Estimated by a model fitted to DFT

{"formula": "cubic C (111) covered by NbRh3 (111)", "xc": "surrogate r2SCAN+rVV10", "remark": "this method failed a lab check: work of separation", "ideal work of separation [J/m²]": 5.21}
{"formula": "MgBr2 (0001) covered by SrAg5 (0001)", "xc": "surrogate r2SCAN+rVV10", "remark": "this method failed a lab check: work of separation", "ideal work of separation [J/m²]": 0.31}
{"formula": "Y4C5 (110) covered by ZrRu (110)", "xc": "surrogate r2SCAN+rVV10", "ideal work of separation [J/m²]": 2.58}
{"formula": "SiC (110) (F-43m) covered by Mg (10-10)", "xc": "surrogate r2SCAN+rVV10", "remark": "this method failed a lab check: work of separation", "ideal work of separation [J/m²]": 2.4}
{"formula": "tetragonal MoO2 (001) covered by Ta2Si (101)", "xc": "surrogate r2SCAN+rVV10", "ideal work of separation [J/m²]": 3.27}
{"formula": "Sr2PdO3 (001) covered by YH2 (110)", "xc": "surrogate r2SCAN+rVV10", "remark": "this method failed a lab check: work of separation", "ideal work of separation [J/m²]": 1.8}
{"formula": "LiF (100) covered by PdSi (011)", "xc": "surrogate r2SCAN+rVV10", "remark": "this method failed a lab check: work of separation", "ideal work of separation [J/m²]": 0.35}
{"formula": "CoGe2 (110) covered by WSi2 (101)", "xc": "surrogate r2SCAN+rVV10", "ideal work of separation [J/m²]": 3.06}